ML-r2SCAN predicts that Tb$_{2}$FeGa$_{6}$ (Cc) has a spectral reflectance R(λ) at 550 nm of 55 %.

ML-r2SCAN predicts that TbPdAs (Pnma) has a spectral reflectance R(λ) at 550 nm of 47 %.

ML-r2SCAN predicts that Mg9VCo14Ir6Pt3 (P-6m2) has a spectral reflectance R(λ) at 550 nm of 60 %.

ML-r2SCAN gives ZrTiRu2O2 (P4/mmm) a spectral reflectance R(λ) at 550 nm of 52 %.

ML-r2SCAN predicts that YCu$_{4}$Zn (F$\bar{4}$3m) has a spectral reflectance R(λ) at 550 nm of 65 %.

ML-r2SCAN gives NbScF (F$\bar{4}$3m) a spectral reflectance R(λ) at 550 nm of 49 %.

ML-r2SCAN predicts that LiCoHf$_{2}$ (Fm$\bar{3}$m) has a spectral reflectance R(λ) at 550 nm of 49 %.

ML-r²SCAN+rVV10 predicts that ordered SrAgSb$_{0.5}$P$_{0.5}$ (P$\bar{6}$m2) has a spectral reflectance R(λ) at 550 nm of 48 %.

ML-r2SCAN gives WNi$_{2}$RhPt$_{2}$ (Pmc2$_{1}$) a spectral reflectance R(λ) at 550 nm of 65 %.

ML-r²SCAN+rVV10 gives Y$_{2}$Cu$_{2}$ScO$_{4}$Se$_{2}$ (I4/mmm) a spectral reflectance R(λ) at 550 nm of 17 %.

ML-r2SCAN gives Sc$_{3}$Pd$_{4}$P$_{4}$ (Immm) a spectral reflectance R(λ) at 550 nm of 46 %.

ML-r2SCAN gives Mg$_{36}$Al$_{3}$Zn$_{20}$Ni$_{5}$Sn (R$\bar{3}$) a spectral reflectance R(λ) at 550 nm of 78 %.

ML-r2SCAN predicts that Mg$_{2}$ZnAl$_{3}$ (P6$_{3}$/mmc) has a spectral reflectance R(λ) at 550 nm of 82 %.

ML-r2SCAN predicts that ScTi$_{2}$MnPd$_{3}$W (P4/mmm) has a spectral reflectance R(λ) at 550 nm of 53 %.

ML-r2SCAN gives Tm2RhGe2 (C2/m) a spectral reflectance R(λ) at 550 nm of 44 %.

ML-r2SCAN predicts that BiAl₂Mg (P4/mmm, no. 123) has a spectral reflectance R(λ) at 550 nm of 72 %.

ML-r2SCAN predicts that Fe$_{2}$CrSn (F$\bar{4}$3m) has a spectral reflectance R(λ) at 550 nm of 48 %.

ML-r2SCAN predicts that Mg$_{4}$Zn$_{2}$In (R$\bar{3}$m) has a spectral reflectance R(λ) at 550 nm of 82 %.

ML-r²SCAN+rVV10 predicts that Nb$_{3}$N$_{2}$ (R$\bar{3}$m) has a spectral reflectance R(λ) at 550 nm of 56 %.

ML-r2SCAN gives Ca$_{2}$MgPt$_{2}$ (Immm) a spectral reflectance R(λ) at 550 nm of 45 %.

ML-r2SCAN gives TiNb$_{2}$AlPt$_{12}$ (Fm$\bar{3}$m) a spectral reflectance R(λ) at 550 nm of 59 %.

ML-r2SCAN gives BaPtIn$_{2}$Sn (I4mm) a spectral reflectance R(λ) at 550 nm of 57 %.

ML-r2SCAN predicts that V8Se2S (C2/m) has a spectral reflectance R(λ) at 550 nm of 55 %.

ML-r2SCAN predicts that BaPr2RhGa4 (R-3m) has a spectral reflectance R(λ) at 550 nm of 52 %.

ML-r2SCAN gives YCo$_{2}$Al$_{3}$ (P6/mmm) a spectral reflectance R(λ) at 550 nm of 46 %.

ML-r2SCAN gives ZnCoCuIr$_{6}$ (P4/mmm) a spectral reflectance R(λ) at 550 nm of 72 %.

ML-r2SCAN gives Y2Ga3PdPt3 (Cmce) a spectral reflectance R(λ) at 550 nm of 51 %.

ML-r2SCAN gives IrCuIn2 (Cmcm) a spectral reflectance R(λ) at 550 nm of 50 %.

ML-r2SCAN gives NbNiZn (Cmcm) a spectral reflectance R(λ) at 550 nm of 58 %.

ML-r2SCAN gives Pd$_{4}$AgZn$_{5}$ (P4/mmm) a spectral reflectance R(λ) at 550 nm of 61 %.

ML-r2SCAN predicts that CaMg$_{6}$In$_{4}$ (P$\bar{6}$m2) has a spectral reflectance R(λ) at 550 nm of 73 %.

ML-r2SCAN predicts that ordered Ca$_{2}$Y$_{2}$Al$_{0.5}$Ga$_{0.5}$Au$_{2}$ (I4/mmm) has a spectral reflectance R(λ) at 550 nm of 55 %.